At the ML-DFT (r2SCAN) level, the (11-2) surface of Mn3RuPd2 (C2/m) shows a surface energy per unit area of 1.78 J/m².

According to ML-DFT (r2SCAN), the Cu2NiSc(105) surface (#139) has a surface energy per unit area of 1.73 J/m².

According to ML-DFT (r2SCAN), the GaZnCuTe3(301) surface (#21) has a surface energy per unit area of 0.37 J/m².

According to ML-DFT (r2SCAN), the ScMg2N3(212) surface (#2) has a surface energy per unit area of 1.08 J/m².

At the ML-r2SCAN+U level, the Nb2PtO6(110) surface (#136) shows a surface energy per unit area of 0.74 J/m².

According to ML-r2SCAN+rVV10, the BiAs15I48(001) surface (#8) has a surface energy per unit area of 0.15 J/m².

At the ML-DFT (r2SCAN) level, the Ir12Al2MgSr3(110) surface (#65) shows a surface energy per unit area of 1.69 J/m².

At the ML-DFT (r2SCAN) level, the (10-12) surface of AgV4O6S2 (P63mc) shows a surface energy per unit area of 0.75 J/m².